| Compound | Space group | Method | ε′(633 nm) |
|---|---|---|---|
| La3Ta22B6Sb3C9 | P1 | ML-r²SCAN | 4 |
| La3YZr2Ti6 intermetallic | P-1 | ML-r²SCAN | -6 |
| HfMg12In3 intermetallic | P4/mmm | ML-r²SCAN | -22 |
| PdPt7Si2 (palladium platinum silicide) | I4/mmm | ML-r²SCAN | -8 |
| Y3Ni2Sn4 intermetallic | C2/m | ML-r²SCAN | 4 |
| MoFeIr6 intermetallic | P4/mmm | ML-r²SCAN | -6 |
| BiPt intermetallic | Pm-3m | ML-r²SCAN | -6 |
| CeMn3Ir4Se16 (cerium manganese iridium selenide) | C2 | ML-r²SCAN+U | 12 |
| NaAgSb2 (sodium silver antimonide) | P4/nmm | ML-r²SCAN+rVV10 | -6 |
| Zr3Zn2In2 intermetallic | C2/m | ML-r²SCAN | 3 |
| Ti3B8RhO4 | R-3m | ML-r²SCAN | 3 |
| LaZn3Ag2 intermetallic | C2/m | ML-r²SCAN | -11 |
| Sr2IrAl | R3m | ML-r²SCAN+rVV10 | -1 |
| K8Zn15Cu6Ge5Ru2 | R3m | ML-r²SCAN | 2 |
| SmTeIr2 | Cmcm | ML-r²SCAN | 6 |
| Ac3EuNi8Ge8 | C2/c | ML-r²SCAN | -1 |
| ReTc2O6 | P42/mnm | ML-r²SCAN+U | 2 |
| Hf3Ag2 intermetallic | P4/mbm | ML-r²SCAN | -4 |
| Rh2TaAl intermetallic | I4/mmm | ML-r²SCAN | 14 |
| Hf5GaPd2Ru2 intermetallic | P3m1 | ML-r²SCAN | 2 |
| In2ZrS (indium zirconium sulfide) | R3m | ML-r²SCAN | -8 |
| O3W2C6 | I4/mmm | ML-r²SCAN | 4 |
| CaLaSc2Bi4 intermetallic | P2/m | ML-r²SCAN+rVV10 | 5 |
| Ga16Ni7Pd8Rh intermetallic | Cm | ML-r²SCAN | -2 |
| Zr4NiBa intermetallic | I422 | ML-r²SCAN | -4 |
| NbFeCrMn | F-43m | ML-r²SCAN | 7 |
| TiIrPt2 | P4/mmm | ML-r²SCAN | 17 |
| CaTa2Al20 intermetallic | Fd-3m | ML-r²SCAN | -14 |
| Ag2Ni3In intermetallic | P63/mmc | ML-r²SCAN | -7 |
| Mg4YSe5 (magnesium yttrium selenide) | I4/mmm | ML-r²SCAN+rVV10 | 4 |
| ZrNbNi6 | P-6m2 | ML-r²SCAN | 10 |
| V2Pd9Bi intermetallic | P4/mmm | ML-r²SCAN | -5 |